# Approximate values from a learned model for materials that may not exist (not first-principles results)

Fm-3m CaF2(111) on R-3 CaSnO3(0001) / ML-r2SCAN+rVV10 (remark: this method failed a lab check) / work of separation 0.49 J/m²
MnGaAlTe4 (P-1) / ML-r2SCAN+rVV10 / bulk modulus 26.7 GPa